A fitted model's guesses for known or invented materials (not simulated directly)

When the VSe2–single-layer GeSe interface is calculated with ML-r2SCAN+rVV10 with HSE06 band edges (remark: this method failed a lab check), the Ec − EF at the interface is 1.68 eV.

We ran ML-r2SCAN+rVV10 with HSE06 band edges on the IrO2(110)–single-layer MoTe2 interface (remark: this method failed a lab check) and found that its Ec − EF at the interface is 1.27 eV.

We ran ML-r2SCAN+rVV10 with HSE06 band edges on the MoSi2(110)–single-layer α-In2Se3 (tetrahedral In down) interface (remark: this method failed a lab check) and found that its Ec − EF at the interface is 0.15 eV.

When monolayer BiOCl on TiSe2 is calculated with ML-r2SCAN+rVV10 with HSE06 band edges (remark: this method failed a lab check), the Ec − EF at the interface is 0.79 eV.

When the Sn(100)–single-layer GeSe interface is calculated with ML-r2SCAN+rVV10 with HSE06 band edges (remark: this method failed a lab check), the Ec − EF at the interface is 0.90 eV.

We ran ML-r2SCAN+rVV10 with HSE06 band edges on the 1T-TaS2–single-layer SnO interface (remark: this method failed a lab check) and found that its Ec − EF at the interface is 2.80 eV.

We ran ML-r2SCAN+rVV10 with HSE06 band edges on the 1T-TaS2–single-layer BiOCl interface (remark: this method failed a lab check) and found that its Ec − EF at the interface is 0.62 eV.

When monolayer Bi2Te3 on NbC(100) is calculated with ML-r2SCAN+rVV10 with HSE06 band edges (remark: this method failed a lab check), the Ec − EF at the interface is -0.86 eV.

When the Ga(010)–single-layer Bi2Se3 interface is calculated with ML-r2SCAN+rVV10 with HSE06 band edges (remark: this method failed a lab check), the Ec − EF at the interface is -0.79 eV.

When the 1T-TaSe2–single-layer SnS2 interface is calculated with ML-r2SCAN+rVV10 with HSE06 band edges (remark: this method failed a lab check), the Ec − EF at the interface is 0.28 eV.

When the HfTe2–single-layer MoSi2N4 interface is calculated with ML-r2SCAN+rVV10 with HSE06 band edges (remark: this method failed a lab check), the Ec − EF at the interface is 1.24 eV.

We ran ML-r2SCAN+rVV10 with HSE06 band edges on the Rh(111)–single-layer SnSe2 interface (remark: this method failed a lab check) and found that its Ec − EF at the interface is 0.12 eV.

When the Pt(110)–single-layer MoSi2N4 interface is calculated with ML-r2SCAN+rVV10 with HSE06 band edges (remark: this method failed a lab check), the Ec − EF at the interface is 0.45 eV.

When the Sb(01-12)–single-layer GeS interface is calculated with ML-r2SCAN+rVV10 with HSE06 band edges (remark: this method failed a lab check), the Ec − EF at the interface is 1.14 eV.

When the NbSe2–single-layer TiS3 interface is calculated with ML-r2SCAN+rVV10 with HSE06 band edges (remark: this method failed a lab check), the Ec − EF at the interface is 0.85 eV.

We ran ML-r2SCAN+rVV10 with HSE06 band edges on the Nb2CS2–single-layer antimonene interface (remark: this method failed a lab check) and found that its Ec − EF at the interface is 1.59 eV.

We ran ML-r2SCAN+rVV10 with HSE06 band edges on the TiN(100)–single-layer phosphorene interface (remark: this method failed a lab check) and found that its Ec − EF at the interface is 0.11 eV.

We ran ML-r2SCAN+rVV10 with HSE06 band edges on the HfSiS–single-layer WSi2N4 interface (remark: this method failed a lab check) and found that its Ec − EF at the interface is 1.84 eV.

When the Tl(10-10)–single-layer HfS2 interface is calculated with ML-r2SCAN+rVV10 with HSE06 band edges (remark: this method failed a lab check), the Ec − EF at the interface is 0.24 eV.

When the Ti(10-11)–single-layer MoSSe (Se side down) interface is calculated with ML-r2SCAN+rVV10 with HSE06 band edges (remark: this method failed a lab check), the Ec − EF at the interface is 0.94 eV.

We ran ML-r2SCAN+rVV10 with HSE06 band edges on the NbSe2–single-layer phosphorene interface (remark: this method failed a lab check) and found that its Ec − EF at the interface is 1.33 eV.

When the Cu(111)–single-layer SnO interface is calculated with ML-r2SCAN+rVV10 with HSE06 band edges (remark: this method failed a lab check), the Ec − EF at the interface is 1.47 eV.

We ran ML-r2SCAN+rVV10 with HSE06 band edges on the Mg(0001)–single-layer h-BN interface (remark: this method failed a lab check) and found that its Ec − EF at the interface is 2.53 eV.

When the 1T-TaSe2–single-layer WSi2N4 interface is calculated with ML-r2SCAN+rVV10 with HSE06 band edges (remark: this method failed a lab check), the Ec − EF at the interface is 2.01 eV.

When the PtTe2–single-layer WS2 interface is calculated with ML-r2SCAN+rVV10 with HSE06 band edges (remark: this method failed a lab check), the Ec − EF at the interface is 0.61 eV.

When monolayer MoSe2 on PtTe2 is calculated with ML-r2SCAN+rVV10 with HSE06 band edges (remark: this method failed a lab check), the Ec − EF at the interface is 0.62 eV.

When monolayer ZrS2 on WSi2(110) is calculated with ML-r2SCAN+rVV10 with HSE06 band edges (remark: this method failed a lab check), the Ec − EF at the interface is 0.38 eV.

When monolayer BiOI on graphite is calculated with ML-r2SCAN+rVV10 with HSE06 band edges (remark: this method failed a lab check), the Ec − EF at the interface is -0.15 eV.

When the TiSe2–single-layer WSe2 interface is calculated with ML-r2SCAN+rVV10 with HSE06 band edges (remark: this method failed a lab check), the Ec − EF at the interface is 1.80 eV.

We ran ML-r2SCAN+rVV10 with HSE06 band edges on the PdTe2–single-layer SnS2 interface (remark: this method failed a lab check) and found that its Ec − EF at the interface is 0.26 eV.

We ran ML-r2SCAN+rVV10 with HSE06 band edges on the PtTe–single-layer ZrSe2 interface (remark: this method failed a lab check) and found that its Ec − EF at the interface is 0.24 eV.

When the TaS2–single-layer WSe2 interface is calculated with ML-r2SCAN+rVV10 with HSE06 band edges (remark: this method failed a lab check), the Ec − EF at the interface is 1.94 eV.